# Predictions of a model fitted to DFT for known or invented materials

When Fr2ZnGe (space group Cmcm) is calculated with ML-DFT-r2SCAN, the static dielectric constant is 16.